{"compound": "Au₂In₉Ge(113) surface", "space_group": "P4/mmm, #123", "method": "ML-DFT-r2SCAN", "surface energy [J/m²]": 0.40}